1. Ge2O3 (space group P21/c): ML-r²SCAN+U longitudinal sound velocity 4.5 km/s
2. Co3 F8 Na2 (space group No. 12): ML-r²SCAN+U longitudinal sound velocity 4.8 km/s
3. Ba1 Fe1 O6 Pt1 (space group No. 149): ML-r²SCAN longitudinal sound velocity 4.9 km/s
4. K1 Mo2 O12 P3 (space group No. 60): ML-r²SCAN+U longitudinal sound velocity 5.8 km/s
5. Ba1 La1 Pt2 (space group No. 11): ML-r²SCAN longitudinal sound velocity 3.0 km/s
6. Fe1 Nb2 Sn3 (space group No. 194): ML-r²SCAN longitudinal sound velocity 4.9 km/s
7. Ca2 Pd1 Sb2 (space group No. 186): ML-r²SCAN+rVV10 longitudinal sound velocity 3.9 km/s
8. Au6 Ca8 Ni1 Y4 Zn14 (space group No. 156): ML-r²SCAN longitudinal sound velocity 3.8 km/s
9. ScMn2Zn2 (space group I4/mmm): ML-r²SCAN longitudinal sound velocity 4.8 km/s
10. Y2InO (space group Cmcm): ML-r²SCAN+rVV10 longitudinal sound velocity 4.9 km/s
11. Ga3 La2 Te3 U4 Y12 (space group No. 166): ML-r²SCAN+rVV10 longitudinal sound velocity 3.9 km/s
12. Ag1 Ge1 S1 Se3 Sn1 (space group No. 2): ML-r²SCAN longitudinal sound velocity 2.9 km/s
13. Cr2TiTe4 (space group Cm): ML-r²SCAN longitudinal sound velocity 3.8 km/s
14. Ge2 In1 Mg12 Sn1 (space group No. 187): ML-r²SCAN longitudinal sound velocity 4.9 km/s
15. Ag1 K2 Sb1 (space group No. 63): ML-r²SCAN+rVV10 longitudinal sound velocity 3.0 km/s
16. FrFeF4 (space group P21): ML-r²SCAN longitudinal sound velocity 3.5 km/s